Estimated by a model fitted to DFT

formula, space group, system, theory, remark, result
4H-SiC, -, Be on C's site next to Ge on Si's site, ML-estimated HSE06, shallow levels aren't counted, CBM-referenced depth of ε(+1/0) 2.72 eV
monoclinic HfO2, -, vacancy of Hf next to interstitial Ni, ML-HSE06, -, reaction energy gain for v_Hf(-4) + Ni_i(+2) → v_Hf–Ni_i(-2) 4.59 eV
α-quartz SiO2, P3221, single Ba atom replacing Si and the Mg-on-Si substitution on neighbouring sites, ML-estimated HSE06, shallow levels aren't counted, ε(0/-1) referenced to the valence band edge 3.06 eV
cubic BN, -, Nb on the B site next to Se substituting for N, surrogate HSE06, -, binding energy of the pair in charge state +2 -0.5 eV
wurtzite GaN, -, F interstitial immediately neighbouring Se substituting for N, estimated HSE06, -, binding energy (positive if they attract) (between neutral defects) 3.19 eV
diamond cubic Si, "Fd-3m, No. 227", vanadium interstitial next to a cobalt interstitial, estimated HSE06 hybrid DFT, -, association energy for (Co_i–vanadium_i)[0] formed from Co_i[0] + vanadium_i[0] (positive means attraction) 0.93 eV
C, Fd-3m, nearest-neighbour pair of a single O atom replacing C and an interstitial Na atom, surrogate HSE06, shallow levels aren't counted, transition level below conduction band (0/-1) 1.92 eV
alpha-Al2O3, R-3c, Fe on Al's site next to interstitial O, ML-predicted HSE06, shallow levels aren't counted, transition level above valence band (-1/-2) 4.14 eV
bixbyite In2O3, -, one Li atom in place of a host In atom and Mo occupying one In site on neighbouring sites, surrogate HSE06, -, energy gain upon Li_In(-2) + Mo_In(+2) → Li_In–Mo_In(0) 1.83 eV
baddeleyite (ZrO2), -, "Y_Zr substitution paired with an extra, interstitial Cl atom", surrogate HSE06, -, neutral binding energy 2.48 eV
β-Si3N4, -, nearest-neighbour configuration of the As_Si substitutional defect and a single Ge atom replacing Si, ML-estimated HSE06, shallow levels aren't counted, E(+1/-1) − E_VBM 3.47 eV
cubic InP, F-43m, Cu_i-F_i pair, ML-estimated HSE06, -, binding energy (positive if they attract) (Fermi level at the conduction band's bottom) 0.54 eV